Surrogate-model predictions

We ran ML-r2SCAN+rVV10 on the CuInSe2(101)/Li2O(111) interface and found that its work of separation per unit area is 0.25 J m-2. We ran ML-r2SCAN+rVV10 on P63/mmc K3Sb(10-10) on Fm-3m Cs2GeF6(111) and found that its work of separation per unit area is 0.34 J m-2. When the Gd3BiO3(001)/SrZnO2(001) interface is calculated with ML-r2SCAN+rVV10, the work of separation per unit area is 1.28 J m-2. When the Sc2O2S(0001)/Ca5P3O12F(0001) interface is calculated with ML-r2SCAN+rVV10, the work of separation per unit area is 0.71 J m-2. We ran ML-r2SCAN+rVV10 on the AcH2(110)/Co2B(101) interface and found that its work of separation per unit area is 1.99 J m-2. When the LaCuO3(10-14)/rhombohedral BaTiO3(11-20) interface is calculated with ML-r2SCAN+rVV10 (remark: this method failed a lab check: work of separation), the work of separation per unit area is 2.75 J m-2. We ran ML-r2SCAN+rVV10 on the BaSb2O6(10-12)/Cu2ZnGeS4(001) interface and found that its work of separation per unit area is 0.87 J m-2. We ran ML-r2SCAN+rVV10 on the Nb3B4(101)/Ho(10-11) interface and found that its work of separation per unit area is 3.95 J m-2.